Estimates for ideal, clean interfaces

P41212 Ti5Si4(001)/Fm-3m NbN(100) | ML-r2SCAN+rVV10 | ideal work of separation (W_sep): 2.27 J/m2
P-3m1 Sc2C(01-11)/P63/mmc WSe2(0001) | ML-r2SCAN+rVV10 (remark: this method failed a lab check: work of separation) | ideal work of separation (W_sep): 0.8 J/m2
Pm-3m VIr3(110)/Pm-3m NbRh3(100) | ML-r2SCAN+rVV10 | ideal work of separation (W_sep): 5.86 J/m2
P21/m MoTe2(001)/C2/c GdNbO4(010) | ML-r2SCAN+rVV10 (remark: this method failed a lab check: work of separation) | ideal work of separation (W_sep): 0.25 J/m2
P63/mmc Ti(0001)/Cmcm Hf3AlN(021) | ML-r2SCAN+rVV10 | ideal work of separation (W_sep): 4.21 J/m2
P63/mmc K3Sb(10-10)/P-3m1 HfS2(0001) | ML-r2SCAN+rVV10 | ideal work of separation (W_sep): 0.49 J/m2
P63mc AlN(10-10)/P6322 BaAl2O4(10-10) | ML-r2SCAN+rVV10 | ideal work of separation (W_sep): 3.27 J/m2
P42/mnm RuO2(100)/P3121 GeO2(10-11) | ML-r2SCAN+rVV10 (remark: this method failed a lab check: work of separation) | ideal work of separation (W_sep): 1.62 J/m2
Pm-3n Nb3Au(100)/Pm-3m TiIr3(110) | ML-r2SCAN+rVV10 | ideal work of separation (W_sep): 5.76 J/m2
P63/mmc Nb4AlC3(0001) on I-42d CuAlTe2(103) | ML-r2SCAN+rVV10 (remark: this method failed a lab check: work of separation) | ideal work of separation (W_sep): 2.49 J/m2
Pmn21 Cu2ZnSiS4(010)/P21/m V2O5(001) | ML-r2SCAN+rVV10 | ideal work of separation (W_sep): 0.54 J/m2
P63/mmc Tc(10-10) on I4/mcm Fe2B(101) | ML-r2SCAN+rVV10 | ideal work of separation (W_sep): 4.42 J/m2
Pm-3m HfRu(100)/P21/c Co2Al9(001) | ML-r2SCAN+rVV10 | ideal work of separation (W_sep): 5.79 J/m2
P63/mmc Hf3Al3C5(0001)/Pnma LaInO3(100) | ML-r2SCAN+rVV10 (remark: this method failed a lab check: work of separation) | ideal work of separation (W_sep): 3.17 J/m2
Cmc21 Cs2S3(010)/R-3m NaErS2(10-14) | ML-r2SCAN+rVV10 | ideal work of separation (W_sep): 0.41 J/m2
P-62m TaN(10-10)/R32 Ni3Se2(01-12) | ML-r2SCAN+rVV10 | ideal work of separation (W_sep): 2.43 J/m2